{"compound": "Sr₃CaSi₂", "space_group": "No. 72", "method": "ML-r²SCAN", "estimated E_g [eV]": 0.49}
{"compound": "1L antimonene in contact with CoSi₂(110)", "method": "ML-r2SCAN+rVV10", "rigid work of separation [J/m2]": 1.36}
{"compound": "silicon carbide", "space_group": "No. 186", "system": "substitutional aluminum on the silicon site", "method": "an ML model of the study of a defect (r2SCAN, against HSE06's band edges, with one trapped carrier's self-interaction removed)", "remark": "further charges may be stable", "energy of formation of the defect with the Fermi energy at the gap centre, in the growth limit that favours it [eV]": 0.65}
{"compound": "SrYInAg₃Ge₄", "space_group": "No. 12", "system": "(0 1 0) surface plane", "method": "ML-r²SCAN", "surface energy σ [J/m2]": 0.84}